These calculated values have been blurred a little, so none is exact.

At the approximate r2SCAN+rVV10 with HSE06 band edges level, the ΔEc (GeO2 relative to CaSe) for P42/mnm GeO2(100) on Fm-3m CaSe(100) is about -2.6 eV.
Estimated energy of an interstitial in bulk GaN relative to the main interface site for an interstitial fluorine atom at the interface of AlN grown on (0001)-oriented GaN (2.85·10¹⁴ at./cm²) (approximate HSE06): 0.54 eV.
Going by approximate dielectric-dependent hybrid + SOC, the ΔEc (SrZrO3 relative to KNbO3) for a KNbO3/SrZrO3 heterostructure (substrate: PrScO3(001)) (remark: this method failed a lab check: barrier for electrons) should be about 2.5 eV.
Going by approximate r2SCAN, the pair binding energy (isolated defects minus complex) for (Si_Ge-Si_Ge)^0 from Si_Ge^0 + Si_Ge^0 for a silicon–silicon defect pair (SiGe–SiGe) in argutite (GeO2) should be -0.34 eV.
